At the ML-r2SCAN+rVV10 level, non-crystalline Te47S45Al8 (remark: a learned potential made the glass) shows a dens. of 4.26 g/cc.
According to ML-r²SCAN, non-crystalline Zr46B35Si19 (remark: a learned potential made the glass) has a dens. of 5.57 g/cc.
At the ML-r2SCAN+rVV10 level, amorphous Ge25Sb10Se63S2 (remark: a learned potential made the glass) shows a dens. of 4.36 g/cc.
According to ML-r²SCAN, a-Co50Ni19Si19Ta12 (remark: a learned potential made the glass) has a dens. of 9.67 g/cc.
At the ML-r²SCAN level, a-Co72Ti14P14 (remark: a learned potential made the glass) shows a dens. of 7.70 g/cc.
According to ML-r2SCAN+rVV10, non-crystalline Nb2O5-Bi2O3-HfO2-ZnO (molar ratio 32.5:30.1:22.8:14.6) (remark: a learned potential made the glass) has a dens. of 6.86 g/cc.
At the ML-r2SCAN+rVV10 level, non-crystalline Se76Sb21Si3 (remark: a learned potential made the glass) shows a dens. of 4.73 g/cc.
According to ML-r2SCAN+rVV10, amorphous La49Ge26Zr25 oxide (remark: a learned potential made the glass) has a dens. of 5.64 g/cc.